* cadmium disulfate (P-1): ML-r2SCAN+SOC conduction-band spin-splitting constant α 0.0000 eV Å
* Cs2RbSr3Sb3 (cesium rubidium strontium antimonide) (Pccn): ML-r2SCAN+SOC conduction-band spin-splitting constant α 0.0000 eV Å
* Al2Sn2Te5 (aluminum tin telluride) (C2/m): ML-r2SCAN+SOC conduction-band spin-splitting constant α 0.0000 eV Å
* TiZn2Cd2GeO8 (Pm): ML-r2SCAN+SOC conduction-band spin-splitting constant α 0.0527 eV Å
* NaSe2 (Pa-3): ML-r2SCAN+SOC conduction-band spin-splitting constant α 0.0000 eV Å
* Sn3PbCl8 (R-3m): ML-r2SCAN+SOC conduction-band spin-splitting constant α 0.0000 eV Å
* Al2(HfN2)3 (R-3c): ML-r2SCAN+SOC conduction-band spin-splitting constant α 0.0000 eV Å
* Li2HgZnCl6 (lithium mercury zinc chloride) (Cmcm): ML-r2SCAN+SOC conduction-band spin-splitting constant α 0.0000 eV Å